Output of a DFT surrogate for known or invented materials.

According to ML-r²SCAN, the Tm–Ru exchange defect in Tm2Ru2Sn (space group P4/mbm, No. 127) (charge: 0) has an E_f (close antisite pair) of 2.5 eV.